A fitted model's guesses for possibly hypothetical materials (not first-principles results):

* Fe$_{5}$GaGe$_{2}$ (space group R-3m), Ga/Fe site exchange, charge: 0: ML-DFT-r2SCAN formation energy of a close antisite pair 0.56 eV
* Al$_{2}$OsSe$_{3}$S$_{2}$ (110) surface (space group Pa-3), from the bulk band edges: ML-DFT-r2SCAN ionization potential 5.58 eV
* CaCO$_{3}$ (space group C222$_{1}$), oxygen vacancy diffusion, ion charge: -2, path: the easiest: ML-HSE06 on a learned potential's paths migration barrier E$_{m}$ 0.41 eV
* 51.2SnO$_{2}$–25In$_{2}$O$_{3}$–23.8GeO$_{2}$ glass (mol%): ML-r²SCAN+rVV10 (remark: a learned potential made the glass) ΔE$_{form}$ -1.76 eV/atom
* CdTe(110) (F-43m) on top of ZrCoBi(110) (F-43m): ML-r²SCAN+rVV10 (remark: this method failed a lab check) separation work 1.61 J/m2
* HfSi2 on ZnO(0001): ML-r²SCAN with HSE06 band edges (remark: this method failed a lab check) n-SBH -0.87 eV
* V$_{3}$Be gate on HfSiO$_{4}$: ML-DFT-r2SCAN (remark: a learned potential made the glass; this method failed a lab check) effective work function (EWF) 4.11 eV
* Hf$_{3}$O$_{3}$N$_{2}$ (space group Cmc2$_{1}$): ML-DFT-r2SCAN electronic contribution to the dielectric constant from r2SCAN 5.08
* K2Sn(SO4)2 (space group R-3m): ML-DFT-r2SCAN shear modulus of elasticity 20.9 GPa
* Fe3Si2Te (space group P4mm), (102) surface: ML-DFT-r2SCAN surface energy per unit area 0.80 J/m2
* MoAuTe (space group P3$_{2}$12): ML-r²SCAN, from the Fermi surface average plasma frequency 1.88 eV
* NaPt$_{2}$O$_{4}$ (space group C2/c): ML-r²SCAN+U (remark: without LO-TO splitting) highest phonon wavenumber at q = 0 (without LO–TO splitting) 643 1/cm
* LaTiSbO$_{6}$ (space group P-31c): ML-DFT-r2SCAN (remark: without LO-TO splitting) highest phonon wavenumber at q = 0 (without LO–TO splitting) 703 1/cm
* Fe$_{2}$HfO$_{5}$ (space group Pnma): ML-DFT-r2SCAN (remark: without LO-TO splitting) highest phonon wavenumber at q = 0 (without LO–TO splitting) 789 1/cm
* Ba$_{3}$Te$_{4}$O$_{11}$ (space group P-1): ML-DFT-r2SCAN estimated energy gap 3.67 eV
* 1L MoS$_{2}$/V(110) interface: ML-r²SCAN+rVV10 ideal work of separation (unrelaxed) 2.55 J/m2
* SiS$_{2}$(010) (Ibam)/BiVO$_{4}$(010) (Pbcn) heterojunction: ML-r²SCAN+rVV10 with HSE06 band edges valence band step from the substrate to the film 1.01 eV
* Ba$_{8}$Pd$_{2}$Ag (space group C2/m): ML-DFT-r2SCAN shear modulus of elasticity 5.6 GPa
* CdInPS (space group R3m): ML-r²SCAN+rVV10 hole effective mass m$_{p}$* 0.53 m_0
* β-Al$_{x}$In$_{1-x}$GaO$_{3}$ (x = 0.5)/β-Al$_{1.5}$In$_{0.25}$Ga$_{0.25}$O$_{3}$ heterojunction grown on β-Ga$_{2}$O$_{3}$(−201): an ML model of a dielectric-dependent hybrid + spin-orbit coupling (remark: this method failed a lab check) valence band step from the second layer to the first layer 0.61 eV
* Cu2CdGeTeSe3 (space group Cm), Cu vacancy: ML-r²SCAN+rVV10 with HSE06 band edges (remark: further charges may be stable) ε(−1/0) − E$_{v}$ 0.03 eV
* LuSc$_{3}$O$_{6}$ (space group R-3): ML-DFT-r2SCAN high-frequency dielectric constant ε$_{∞}$ 4.12
* ErCuO$_{2}$ (space group P6$_{3}$/mmc): ML-r²SCAN+U heat of formation -2.73 eV/atom
* NaInZrTeSe$_{6}$ (space group C2): ML-DFT-r2SCAN (remark: without LO-TO splitting) highest phonon wavenumber at q = 0 (without LO–TO splitting) 242 1/cm